Surrogate-model predictions.

ML-r2SCAN+rVV10 predicts that a-In0.51Ti0.18Sn0.16Ge0.15O1.75 (remark: a learned potential made the glass) has an avg. bond length of 2.06 Å.